1. Ag2ZrTe3 (C2/m), (40-1) surface, from the bulk band edges: ML-DFT-HSE06 ionization potential 5.17 eV
2. NaCdSbTeSeO₄ (P1̄): ML-DFT-r2SCAN electron effective mass 0.93 m_e